Learned estimates of DFT results for materials that may not exist (not simulated directly)

bilayer VSn2Se3 / ML-r2SCAN+rVV10 (remark: this method failed a lab check) / reversible work of separation per unit interface area: 0.409 J/m^2
bilayer MnCoTe4 / ML-r2SCAN+rVV10 (remark: this method failed a lab check) / reversible work of separation per unit interface area: 0.512 J/m^2
bilayer YPCl / ML-r2SCAN+rVV10 (remark: this method failed a lab check) / reversible work of separation per unit interface area: 0.255 J/m^2
bilayer ZrSeS₃ / ML-r2SCAN+rVV10 (remark: this method failed a lab check) / reversible work of separation per unit interface area: 0.282 J/m^2
bilayer LaAsSe₄ / ML-r2SCAN+rVV10 (remark: this method failed a lab check) / reversible work of separation per unit interface area: 0.276 J/m^2
bilayer YHCl / ML-r2SCAN+rVV10 (remark: this method failed a lab check) / reversible work of separation per unit interface area: 0.227 J/m^2
bilayer AsSbSe₃ / ML-r2SCAN+rVV10 (remark: this method failed a lab check) / reversible work of separation per unit interface area: 0.309 J/m^2
bilayer NbInTe₂ / ML-r2SCAN+rVV10 (remark: this method failed a lab check) / reversible work of separation per unit interface area: 0.378 J/m^2
bilayer AgCSeO₃F₃ / ML-r2SCAN+rVV10 (remark: this method failed a lab check) / reversible work of separation per unit interface area: 0.191 J/m^2
bilayer Zr2AsSe2 / ML-r2SCAN+rVV10 (remark: this method failed a lab check) / reversible work of separation per unit interface area: 0.343 J/m^2
bilayer Nb₂Te₆I / ML-r2SCAN+rVV10 (remark: this method failed a lab check) / reversible work of separation per unit interface area: 0.309 J/m^2
bilayer MnSe₂ / ML-r2SCAN+rVV10 (remark: this method failed a lab check) / reversible work of separation per unit interface area: 0.316 J/m^2